All results below come from a machine-learned surrogate that estimates what the named method would give; none is a calculation or measurement. Some random noise has been added.

Within the surrogate r²SCAN approximation, the interfacial segregation energy for the RhSi/Ge(100) heterointerface hosting an interstitial zinc atom (remark: an idealized interface) takes the value -2.2 eV.
The predicted binding energy (positive if they attract) (between neutral defects) for a pair made of an Au substitutional and a Ta substitutional in silicon-I, using surrogate HSE06, is 1.63 eV.
With the surrogate r²SCAN functional, the segregation energy (minimum dopant energy over interface sites minus its energy within the semiconductor) for substitutional carbon on the Ge site sitting between the ScSi film and the Ge(100) surface (remark: an idealized interface) works out to about -1.58 eV.
This section concerns a substitutional sulfur atom at the junction of V and Si(110) (remark: an idealized interface), whose interfacial dopant segregation energy in surrogate r²SCAN is about -2.20 eV.
Result for the vacancy-centred Be2Se2V cluster in diamond-cubic germanium, surrogate HSE06 level, total binding energy (neutral cluster relative to all its separate neutral parts, positive if bound): about 6.3 eV.
Modelling Hf_i–N_i in MgO (magnesia) with surrogate HSE06, one finds that the binding energy of the complex (isolated defects minus complex) for neutral pair from neutral constituents is about 8.2 eV.
Going by surrogate HSE06, the association energy (neutral pair from neutral constituents, isolated defects minus complex) for copper on the hafnium site paired with a hafnium monovacancy in ordered Hf0.5Zr0.5O2 (Pc, an ordered alloy) should be -0.4 eV.
In surrogate r²SCAN, the relaxed adhesion energy (work per area to split the interface, minimized over which surface keeps the impurity) associated with the Rh(111)/wurtzite-structured ZnO(10-10) junction incorporating oxygen at a coverage of 0.44 ML (remark: not checked against measurements) is 0.43 J m-2.
For the interfacial work of separation (both surfaces relaxed, impurity retained by the one that binds it more strongly) of Cu(001) in contact with SiC(11-20) (4H type) across an interface containing 13.1 atoms of sulfur per square nanometre (remark: not checked against measurements), surrogate r²SCAN yields 1.61 J m-2.
